Machine-learning estimates, not calculations

ML-r²SCAN+rVV10 run on In(101) coating on molybdenum disilicide-structured MoSi2(001) (remark: this method has passed no lab check, and failed one on pairs that react) finished: work of separation = 1.65 J/m²
ML-r²SCAN+rVV10 run on P-3m1 Sc2C(0001) on P-3m1 CaI2(0001) (remark: this method failed a lab check: work of separation) finished: work of separation = 0.29 J/m²
ML-r²SCAN+rVV10 run on Rh(001) coating on rhombohedral perovskite-structured LaAlO3(11−20) (remark: this method failed a lab check: a work of adhesion's change between two substrates) finished: work of separation = 1.73 J/m²
ML-r²SCAN+rVV10 run on CaSe(100) [Fm-3m]/PbF2(111) [Fm-3m] interface finished: work of separation = 0.69 J/m²
ML-r²SCAN+rVV10 run on SnO2(100) [P42/mnm]/AgTaF6(001) [P42/mcm] interface finished: work of separation = 0.5 J/m²
ML-r²SCAN+rVV10 run on Mo2C(101) [Pbcn]/CaSO4(100) [Cmcm] interface (remark: this method failed a lab check: work of separation) finished: work of separation = 0.93 J/m²
ML-r²SCAN+rVV10 run on Bi4Se3(0001) [R-3m]/TiSi2(001) [Fddd] interface finished: work of separation = 0.77 J/m²
ML-r²SCAN+rVV10 run on NdCd(110) [Pm-3m]/LiB3O5(100) [Pna21] interface (remark: this method failed a lab check: work of separation) finished: work of separation = 1.03 J/m²
ML-r²SCAN+rVV10 run on MnIr(101) [P4/mmm]/TiS2(0001) [P-3m1] interface (remark: this method failed a lab check: work of separation) finished: work of separation = 1.71 J/m²
ML-r²SCAN+rVV10 run on Zr(0001) coating on lithium niobate-structured LiTaO3(10−10) (remark: this method failed a lab check: a work of adhesion's change between two substrates) finished: work of separation = 2.32 J/m²
ML-r²SCAN+rVV10 run on IrSi(011) [Pnma]/Ge2As2Te5(0001) [P-3m1] interface (remark: this method failed a lab check: work of separation) finished: work of separation = 0.87 J/m²
ML-r²SCAN+rVV10 run on NbAs2(20-1) [C2/m]/HfS2(0001) [P-3m1] interface (remark: this method failed a lab check: work of separation) finished: work of separation = 0.38 J/m²
ML-r²SCAN+rVV10 run on C2/m Nb2Se(001) on Fm-3m K2PtCl6(100) (remark: this method failed a lab check: work of separation) finished: work of separation = 0.5 J/m²
ML-r²SCAN+rVV10 run on LiZnP(110) [F-43m]/SrF2(110) [Fm-3m] interface finished: work of separation = 1.03 J/m²
ML-r²SCAN+rVV10 run on TiSi2(010) [Fddd]/TaB(111) [Cmcm] interface finished: work of separation = 3.79 J/m²
ML-r²SCAN+rVV10 run on TaGe2(10-10) [P6222]/ThN(100) [Fm-3m] interface finished: work of separation = 2.37 J/m²
ML-r²SCAN+rVV10 run on Al(001) on LiYF4(101) (scheelite structure) (remark: this method failed a lab check: a work of adhesion's change between two substrates) finished: work of separation = 0.38 J/m²
ML-r²SCAN+rVV10 run on P6/mmm ThNi2(0001) on P63/mmc Ti3AlC2(0001) finished: work of separation = 4.75 J/m²
ML-r²SCAN+rVV10 run on Fm-3m HfN(100) on P4/nmm CaHI(001) (remark: this method failed a lab check: work of separation) finished: work of separation = 0.47 J/m²
ML-r²SCAN+rVV10 run on Pm-3m NdZn(111) on Pmmn Cu3Al(100) finished: work of separation = 2.5 J/m²
ML-r²SCAN+rVV10 run on AgMg(110) coating on orthorhombic perovskite-structured LaScO3(010) (remark: this method failed a lab check: a work of adhesion's change between two substrates) finished: work of separation = 1.55 J/m²
ML-r²SCAN+rVV10 run on Fm-3m LaMg3(100) on I4/m Ti5Te4(110) finished: work of separation = 1.17 J/m²
ML-r²SCAN+rVV10 run on I-42d CuBS2(103) on Pn-3m SiC2N4(100) finished: work of separation = 0.75 J/m²
ML-r²SCAN+rVV10 run on LaPb3(100) [Pm-3m]/SiO2(001) [P41212] interface (remark: this method failed a lab check: work of separation) finished: work of separation = 1.96 J/m²